Sr7YMgPaRuO14 (C2/c) | ML-r2SCAN | elastic shear modulus: 56 GPa
CsSc4O2N3 (P63/mmc) | ML-r²SCAN+rVV10 | elastic shear modulus: 85 GPa
Li2Fe4CoAs2 (P-1) | ML-r2SCAN | elastic shear modulus: 41 GPa
Al2VAs2O8 (Imm2) | ML-r²SCAN+U | elastic shear modulus: 42 GPa
Lu7Ta2MnPd8Pt7 (R3m) | ML-r2SCAN | elastic shear modulus: 54 GPa
V3GeN (P4/n) | ML-LDA | elastic shear modulus: 99 GPa
Mo4RuAl6B4 (Immm) | ML-r2SCAN | elastic shear modulus: 144 GPa
MgIn5Te8 (C2) | ML-r²SCAN+rVV10 | elastic shear modulus: 9 GPa
KHo5TeS10 (P-1) | ML-r2SCAN | elastic shear modulus: 22 GPa
La2Al9Ga12Cu3Ni3 (Imm2) | ML-r2SCAN | elastic shear modulus: 57 GPa
Ti3NbIn2 (P-3m1) | ML-r2SCAN | elastic shear modulus: 55 GPa
barium tetragermanate-type BaSi4O9 (P321) | ML-r2SCAN | elastic shear modulus: 77 GPa